Crystal & Symmetry & Method & Estimated E$_{gap}$ [eV] \\
\hline
trigonal ZnMnUO$_{6}$ & #149 & ML-r2SCAN meta-GGA & 1.76 \\
MgBO3 & R-3 & ML-r2SCAN meta-GGA & 3.98 \\
tetragonal CaZrNbIr$_{2}$ & #119 & ML-r2SCAN meta-GGA & 0.00 \\
hexagonal GdMgZrAl$_{2}$Pt & #194 & ML-r2SCAN meta-GGA & 0.00 \\
monoclinic V$_{2}$Ni$_{6}$Pt & #12 & ML-r2SCAN meta-GGA & 0.00 \\
orthorhombic Yb$_{4}$ZnSi$_{3}$ & #25 & ML-r2SCAN meta-GGA & 0.00 \\
orthorhombic Ba$_{4}$In$_{3}$P & #25 & ML-r2SCAN meta-GGA & 0.00 \\
hexagonal Nb$_{3}$InNiWC$_{2}$ & #187 & ML-r2SCAN meta-GGA & 0.00 \\